According to ML-r2SCAN, HfHgAs$_2$ (01$\bar{1}$3) (#156) has a surface energy of 0.5 J/m2.
According to ML-r2SCAN+rVV10, the (112) surface of Ta3Ru8Al3Ge2 (P4/mmm) has a surface energy of 2.9 J/m2.
At the ML-r2SCAN+rVV10 level, Bi$_4$Te$_3$Se$_3$ (010) (#8) shows a surface energy of 0.6 J/m2.
At the ML-r2SCAN level, PdCdCuS$_4$ (110) (#74) shows a surface energy of 0.5 J/m2.
At the ML-r2SCAN level, the (11-23) surface of YTa2O6 (R32) shows a surface energy of 1.1 J/m2.
At the ML-r2SCAN level, the (0001) surface of Li2FeNiPd3 (P-3m1) shows a surface energy of 1.0 J/m2.
At the ML-r2SCAN level, the (100) surface of CrReSi4 (Cmmm) shows a surface energy of 2.0 J/m2.
According to ML-r2SCAN, the (01-12) surface of NbVC (P3m1) has a surface energy of 2.7 J/m2.
At the ML-r2SCAN+U level, Ga$_6$Mg$_{17}$O$_{26}$ (1$\bar{1}$1) (#1) shows a surface energy of 1.3 J/m2.
According to ML-r2SCAN, the (100) surface of MgPd3Pt2 (Cmmm) has a surface energy of 1.7 J/m2.
At the ML-r2SCAN+rVV10 level, Rb$_2$SbBr$_5$ (101) (#107) shows a surface energy of 0.2 J/m2.
At the ML-r2SCAN level, Ga$_2$Pd$_2$Gd (103) (#139) shows a surface energy of 1.2 J/m2.